Rough figures, taken from calculations and perturbed at random

Compound  Space group  System  Theory  Result
monoclinic HfO2  -  single Zr atom replacing Hf next to In substituting for Hf  approximate HSE06  binding energy (positive if they attract) (between neutral defects) -0.3 eV
4H-SiC  P63mc  complex of one S atom in place of a host C atom and the N_C substitutional defect at nearest-neighbour separation  approximate HSE06  binding energy evaluated at the conduction band's bottom 0.47 eV